Calculated results with some random noise added

Formula	Symmetry	System	Functional	Remark	Result
wurtzite GaN	P63mc	C on N's site next to Ca on Ga's site	approximate HSE06 hybrid DFT	-	E_bind for C(N) (q = -1) + Ca(Ga) (q = -1) ⇌ (C(N)-Ca(Ga)) (q = -2) (energy released on pairing) -1.46 eV
MgO	Fm-3m	N on O's site next to a vacancy of O	approximate HSE06 hybrid DFT	-	transition level ε(2+/1+) measured from the VBM 1.95 eV
quartz (silicon(IV) oxide)	P3₂21, no. 154	As atom occupying a Si lattice site next to a Mg atom occupying a Si lattice site (AsSi–MgSi)	approximate HSE06 hybrid DFT	As_Si–Mg_Si(-3) has rearranged away from the named sites; the host may rearrange around As_Si–Mg_Si(-3); As_Si–Mg_Si(-3) may not be converged	E_bind for EF at the CBM (energy released on pairing) -1.66 eV
wurtzite aluminium nitride	-	C atom occupying a N lattice site next to a Ti atom occupying an Al lattice site (CN–TiAl)	approximate HSE06 hybrid DFT	-	E_bind for C(N) (q = -1) + Ti(Al) (q = +1) ⇌ (C(N)-Ti(Al)) (q = 0) (energy released on pairing) 1.52 eV